Surrogate-model predictions

- polar orthorhombic HfO2, one Fe atom in an interstitial position immediately neighbouring the Mo_Hf substitutional defect: ML-HSE06 binding energy (positive if they attract) (Mo_Hf(-1) + Fe_i(0) → Mo_Hf–Fe_i(-1)) 0.6 eV
- 4H-SiC (P63mc), first-neighbour pair formed by a vacancy left by a missing Si atom and the Fe_C substitutional defect: ML-predicted HSE06 (remark: shallow levels aren't counted) ε(-2/-3) above the valence band maximum 3.13 eV
- silicon, Re(Si) diffusing via V(Si) with charge -1: ML-r2SCAN migration barrier 2.05 eV